Estimated by a model fitted to DFT

{"formula": "GeSe (100) covered by CuCrO2 (1-102)", "xc": "ML-predicted r2SCAN+rVV10", "ideal work of separation [J/m²]": 0.6}
{"formula": "Au (111)/VC (110) (rock salt type)", "xc": "ML-predicted r2SCAN+rVV10", "remark": "this method has passed no lab check, and failed one on pairs that react", "ideal work of separation [J/m²]": 2.7}
{"formula": "Pd (001)/Sn-terminated Zr2SnC (0001) (211 MAX type)", "xc": "ML-predicted r2SCAN+rVV10", "remark": "this method has passed no lab check, and failed one on pairs that react", "ideal work of separation [J/m²]": 4}
{"formula": "TlI (001) covered by SrTl (110)", "xc": "ML-predicted r2SCAN+rVV10", "remark": "this method failed a lab check: work of separation", "ideal work of separation [J/m²]": 0.7}
{"formula": "Im-3m V(111) on P-421m BaSe3(100)", "xc": "ML-predicted r2SCAN+rVV10", "remark": "this method failed a lab check: work of separation", "ideal work of separation [J/m²]": 4.2}
{"formula": "P63/mmc Ti3Al(0001) on P-3m1 Ti2O(0001)", "xc": "ML-predicted r2SCAN+rVV10", "ideal work of separation [J/m²]": 4.6}
{"formula": "SiSe2 (010) covered by Nb (100)", "xc": "ML-predicted r2SCAN+rVV10", "remark": "this method failed a lab check: work of separation", "ideal work of separation [J/m²]": 2.5}
{"formula": "CuInTe2 (110) covered by cubic ZnS (110)", "xc": "ML-predicted r2SCAN+rVV10", "ideal work of separation [J/m²]": 0.2}
{"formula": "Pm-3m TbMg(100) on P2/c GdTaO4(001)", "xc": "ML-predicted r2SCAN+rVV10", "remark": "this method failed a lab check: work of separation", "ideal work of separation [J/m²]": 2.1}
{"formula": "P63mc GaN(11-20) on R-3 La4Ti3O12(10-14)", "xc": "ML-predicted r2SCAN+rVV10", "ideal work of separation [J/m²]": 1.7}
{"formula": "Ca2SnO4 (101) covered by KMgH3 (110)", "xc": "ML-predicted r2SCAN+rVV10", "ideal work of separation [J/m²]": 0.9}
{"formula": "rhombohedral LaAlO3 (10-14) covered by HfRu (110)", "xc": "ML-predicted r2SCAN+rVV10", "remark": "this method failed a lab check: work of separation", "ideal work of separation [J/m²]": 2.2}
{"formula": "SrHg (110) covered by LaS (100)", "xc": "ML-predicted r2SCAN+rVV10", "ideal work of separation [J/m²]": 0.8}
{"formula": "LiH (100) covered by Sb2S3 (101)", "xc": "ML-predicted r2SCAN+rVV10", "ideal work of separation [J/m²]": 0.4}
{"formula": "ZrRh3 (110) covered by TiTc (111)", "xc": "ML-predicted r2SCAN+rVV10", "ideal work of separation [J/m²]": 5.2}
{"formula": "Ni (100) covered by Pt (111)", "xc": "ML-predicted r2SCAN+rVV10", "ideal work of separation [J/m²]": 4.9}
{"formula": "cubic ZnS (110) covered by hexagonal La (0001)", "xc": "ML-predicted r2SCAN+rVV10", "remark": "this method failed a lab check: work of separation", "ideal work of separation [J/m²]": 1.7}
{"formula": "Ni2In3 (0001) covered by Ti2O (0001)", "xc": "ML-predicted r2SCAN+rVV10", "ideal work of separation [J/m²]": 3.2}
{"formula": "R-3m B13C2(0001) on P63/mmc GaS(0001)", "xc": "ML-predicted r2SCAN+rVV10", "remark": "this method failed a lab check: work of separation", "ideal work of separation [J/m²]": 1.1}
{"formula": "CoPt (001) covered by MnIr (101)", "xc": "ML-predicted r2SCAN+rVV10", "ideal work of separation [J/m²]": 4.7}
{"formula": "P21/m MoTe2(001) on Pnma Ni2Ge(101)", "xc": "ML-predicted r2SCAN+rVV10", "ideal work of separation [J/m²]": 1.1}
{"formula": "NbIr (101) covered by IrSi (101)", "xc": "ML-predicted r2SCAN+rVV10", "ideal work of separation [J/m²]": 4.1}
{"formula": "P4/mmm BaNb4O6(001) on F-43m BP(100)", "xc": "ML-predicted r2SCAN+rVV10", "remark": "this method failed a lab check: work of separation", "ideal work of separation [J/m²]": 1.7}
{"formula": "ErSb (100) covered by AuSn (10-11)", "xc": "ML-predicted r2SCAN+rVV10", "ideal work of separation [J/m²]": 1.3}